# Machine-learning estimates for real and hypothetical materials (not calculations)

## CsRb3Pt2S4 in Immm
ML-r²SCAN and r²SCAN+rVV10 results
ε(0): 8.4

## trigonal MgRbAsCl₆ in P312
ML-r²SCAN+rVV10 and HSE06 results
ε(0): 8.3

## tetragonal MgNaSb in P4/nmm
ML-DFT-r2SCAN results
ε(0): 14.9

## triclinic ErFeAs₂O₈ in P1̄
ML-r²SCAN+U, with HSE06's ε∞ results
ε(0): 13.0

## tetragonal Ti₃ZrBa₄O₁₂ in I4mm
ML-r²SCANh results
ε(0): 77

## tetragonal Bi₄P₃Rh₃Se₆O₃ in P4/m
ML-DFT-r2SCAN results
ε(0): 36.6

## FeF3 in Fm-3m
ML-PBEsol+U results
ε(0): 7.6

## trigonal Ra₃As₂O₈ in P3̄
ML-DFT-r2SCAN results
ε(0): 12.2

## orthorhombic CdMn₂As₂F₁₉ in P2₁2₁2₁
ML-r²SCAN+rVV10 and HSE06 results
ε(0): 5.06

## BaZnCl4 in I41/a
ML-r²SCAN and r²SCAN+rVV10 results
ε(0): 7.6

## triclinic Hf₃Y₄O₁₂ in P1̄
ML-r²SCAN0 results
ε(0): 15.3

## tetragonal Na₂TeO₄ in P4₁22
ML-r²SCANh results
ε(0): 6.7

## monoclinic CoV₂₀Ti₆O₃₃ in Pc
ML-r²SCAN, with HSE06's ε∞ results
ε(0): 15.1

## rhombohedral Pb₃Si₂O₇ in R3̄c
ML-DFT-r2SCAN results
ε(0): 16.5

## tetragonal Ga₄SiS₄ in I4̄
ML-HSEsol results
ε(0): 10.1

## tetragonal CoLi₂F₄ in I4/mmm
ML-r²SCAN+U and HSE06 results
ε(0): 8.8

## KAgMoO4 in Pnma
ML-DFT-r2SCAN results
ε(0): 8.9

## SrHfGeO5 in C2/c
ML-DFT-r2SCAN results
ε(0): 17.9

## KAg(NO3)2 in P21
ML-DFT-r2SCAN results
ε(0): 5.87

## monoclinic SnZrCa₂N₄ in P2/c
ML-DFT-r2SCAN results
ε(0): 45.9

## NiTe3O9 in Cc
ML-r²SCAN+U and HSE06 results
ε(0): 14.1

## monoclinic AgC₆O₂N₂H₅S in P2₁/c
ML-r²SCAN and HSE06 results
ε(0): 5.09

## tetragonal In₅AgSe₈ in P4̄2m
ML-r²SCAN+rVV10 results
ε(0): 11.3

## orthorhombic IrAsS in Aem2
ML-DFT-r2SCAN results
ε(0): 17.1

## orthorhombic ZnBeP₄ in P2₁2₁2₁
ML-r²SCANh results
ε(0): 9.2

## monoclinic MoNb₁₂O₃₃ in C2
ML-DFT-r2SCAN results
ε(0): 41.1

## monoclinic HgAg₂SiSeS₃ in Cm
ML-DFT-r2SCAN results
ε(0): 13.9

## tetragonal Ag₂KPS₄ in I4̄2m
ML-r²SCAN+D4 results
ε(0): 9.0

## Cu2ZnSiS4 in I4/mmm
ML-DFT-r2SCAN results
ε(0): 9.5

## monoclinic Cu₂Ba₃Cs₂Sb₂S₁₀ in C2/m
ML-DFT-r2SCAN results
ε(0): 12.8

## triclinic C₃₈H₃₈O₂ in P1̄
ML-PBEsol+U results
ε(0): 3.94

## monoclinic Ga₇AlTe₄S₈ in Pm
ML-r²SCAN and r²SCAN+rVV10 results
ε(0): 9.4